Values estimated by a neural network for materials that may not exist:

[ML-r2SCAN meta-GGA] Y6C4As (space group Cmcm), pair of As_Y and Y_As antisite defects, charge: 0: energy to exchange two nearby atoms = 6.2 eV
[ML-r2SCAN meta-GGA] SiOSe (space group I4/mmm), O and Se on each other's sites, charge: 0: energy to exchange two nearby atoms = 3.0 eV
[ML-r2SCAN meta-GGA] SnCuLa3S7 (space group P6_3), pair of Cu_Sn and Sn_Cu antisite defects, charge: 0: energy to exchange two nearby atoms = 2.7 eV
[ML-r2SCAN meta-GGA] IrCo7Hf7 (space group Im-3m), pair of Co_Hf and Hf_Co antisite defects, charge: 0: energy to exchange two nearby atoms = 2.6 eV
[ML-r2SCAN meta-GGA] B4Ta2O11 (space group P-1), B and Ta on each other's sites, charge: 0: energy to exchange two nearby atoms = 3.5 eV
[ML-r2SCAN meta-GGA] NiTe2O5 (space group Pnma), pair of Te_Ni and Ni_Te antisite defects, charge: 0: energy to exchange two nearby atoms = 2.9 eV
[ML-r2SCAN meta-GGA] Y3La4CaS8 (space group R-3m), pair of Ca_La and La_Ca antisite defects, charge: 0: energy to exchange two nearby atoms = -0.1 eV
[ML-r2SCAN meta-GGA] BiIn (space group Pnma), pair of In_Bi and Bi_In antisite defects, charge: 0: energy to exchange two nearby atoms = 0.6 eV
[ML-r2SCAN meta-GGA] In10OsSr3O20 (space group C2/m), pair of In_Os and Os_In antisite defects, charge: 0: energy to exchange two nearby atoms = 0.7 eV
[ML-r2SCAN meta-GGA] MgSr2P2 (space group Cmc2_1), pair of Sr_P and P_Sr antisite defects, charge: 0: energy to exchange two nearby atoms = 5.7 eV
[ML-r2SCAN meta-GGA] V2MoO8 (space group Cm), V and Mo on each other's sites, charge: 0: energy to exchange two nearby atoms = 0.1 eV
[ML-r2SCAN meta-GGA] Ir3CaGe (space group P4/nmm), pair of Ir_Ge and Ge_Ir antisite defects, charge: 0: energy to exchange two nearby atoms = 1.4 eV
[ML-r2SCAN meta-GGA] Sn2V4Hf3Ba4O22 (space group P-1), pair of Ba_Hf and Hf_Ba antisite defects, charge: 0: energy to exchange two nearby atoms = 3.3 eV
[ML-r2SCAN meta-GGA] GaMo3C2 (space group F-43m), pair of Ga_C and C_Ga antisite defects, charge: 0: energy to exchange two nearby atoms = 2.7 eV
[ML-r2SCAN+rVV10] MnThSe3 (space group Cmcm), Se and Mn on each other's sites, charge: 0: energy to exchange two nearby atoms = 3.6 eV
[ML-r2SCAN meta-GGA] InRa2O3Cl (space group P4/nmm), pair of Ra_In and In_Ra antisite defects, charge: 0: energy to exchange two nearby atoms = 3.5 eV
[ML-r2SCAN+rVV10] YAgTeSe (space group Cmm2), Ag and Se on each other's sites, charge: 0: energy to exchange two nearby atoms = 3.3 eV
[ML-r2SCAN meta-GGA] Zn2RhY2 (space group C2/c), pair of Rh_Y and Y_Rh antisite defects, charge: 0: energy to exchange two nearby atoms = 2.9 eV
[ML-r2SCAN meta-GGA] Ca3Mg3Te2O12 (space group Ia-3d), Ca and Mg on each other's sites, charge: 0: energy to exchange two nearby atoms = 2.2 eV
[ML-r2SCAN meta-GGA] Mg3SiGa (space group C2/m), Ga and Si on each other's sites, charge: 0: energy to exchange two nearby atoms = 0.0 eV
[ML-r2SCAN meta-GGA] Zr2Cr4Ga3C3 (space group C2/c), Ga and Cr on each other's sites, charge: 0: energy to exchange two nearby atoms = 2.4 eV
[ML-r2SCAN meta-GGA] Ga2Zn4Y (space group Cmmm), pair of Ga_Zn and Zn_Ga antisite defects, charge: 0: energy to exchange two nearby atoms = 0.1 eV
[ML-r2SCAN meta-GGA] Ge5Al2Te2 (space group Cmce), pair of Al_Te and Te_Al antisite defects, charge: 0: energy to exchange two nearby atoms = 2.2 eV
[ML-r2SCAN meta-GGA] PdRhTiMg (space group F-43m), pair of Rh_Ti and Ti_Rh antisite defects, charge: 0: energy to exchange two nearby atoms = 1.0 eV
[ML-r2SCAN meta-GGA] In2Ba2O5 (space group I422), pair of In_O and O_In antisite defects, charge: 0: energy to exchange two nearby atoms = 5.9 eV
[ML-r2SCAN meta-GGA] Fe7CoNiB4W11 (space group P2221), Fe and W on each other's sites, charge: 0: energy to exchange two nearby atoms = 0.1 eV
[ML-r2SCAN meta-GGA] IrSmGe (space group Pnma), pair of Ir_Ge and Ge_Ir antisite defects, charge: 0: energy to exchange two nearby atoms = 2.0 eV
[ML-r2SCAN meta-GGA] Zr4Pt7Zn5 (space group P-43m), Zn and Pt on each other's sites, charge: 0: energy to exchange two nearby atoms = 0.6 eV
[ML-r2SCAN meta-GGA] Al4Ni4Ca3 (space group I-43m), pair of Al_Ni and Ni_Al antisite defects, charge: 0: energy to exchange two nearby atoms = 1.2 eV
[ML-r2SCAN meta-GGA] NbLa3O7 (space group Cmcm), pair of La_Nb and Nb_La antisite defects, charge: 0: energy to exchange two nearby atoms = 2.0 eV
[ML-r2SCAN+U] Mn2Gd3Sb3O14 (space group R-3m), pair of Gd_Mn and Mn_Gd antisite defects, charge: 0: energy to exchange two nearby atoms = 0.6 eV
[ML-r2SCAN meta-GGA] Na3NbO4 (space group P2/c), Na and Nb on each other's sites, charge: 0: energy to exchange two nearby atoms = 2.4 eV